Neural-network predictions for real and hypothetical materials (not simulated directly).

compound	theory	remark	valence offset (film less substrate) [eV]
F-43m SiC(110) on F-43m YNiSb(100)	ML-r2SCAN+rVV10 with HSE06 band edges	-	-1.37
Fm-3m BaF2(110) on P63/mmc LiO(0001), fit 2	ML-r2SCAN+rVV10 with HSE06 band edges	-	-3.54
P(010)/Ag₂O(110)	ML-r2SCAN+rVV10 with HSE06 band edges	-	0.58
F-43m AlAs(110) on I4/mcm Ba3SiO5(001), fit 3	ML-r2SCAN+rVV10 with HSE06 band edges	-	0.46
BaGeF₆(11-20)/Ca₂PI(0001)	ML-r2SCAN+rVV10 with HSE06 band edges	-	-5.52
P21/c Ba2TiO4(001) on I4mm Pb2ZrTiO6(110) [perovskite (100)]	ML-r2SCAN+rVV10 with HSE06 band edges	-	-0.94
FeP₂(010)/BiGaO₃(001)	ML-r2SCAN+rVV10 with HSE06 band edges	-	1.08
P4/nmm SmSF(001) on P-43m Cu3TaS4(110)	ML-r2SCAN+rVV10 with HSE06 band edges	4f levels left out	-1.30
AgCd₂GaS₄(100)/Si(100)	ML-r2SCAN+rVV10 with HSE06 band edges	-	-1.17
Ca₂SnO₄(010)/Li₂O(111)	ML-r2SCAN+rVV10 with HSE06 band edges	-	-0.70
ε-GaSe(0001)/BeTe(110)	ML-r2SCAN+rVV10 with HSE06 band edges	-	0.03
SrTe(100)/KPrO₂(10-14)	ML-r2SCAN+rVV10 with HSE06 band edges	4f levels left out	1.56
TiNiSn(110)/ScNbO₄(110)	ML-r2SCAN+rVV10 with HSE06 band edges	-	3.83
Pb₂ZrTiO₆(110) [perovskite (100)]/cubic GeTe(100)	ML-r2SCAN+rVV10 with HSE06 band edges	-	-2.52
cubic C(100)/Ca₂Al₂O₅(110)	ML-r2SCAN+rVV10 with HSE06 band edges	-	0.39
BiOI(001)/GaAs(111)B, lattice match 2	ML-r2SCAN+rVV10 with HSE06 band edges	-	-2.47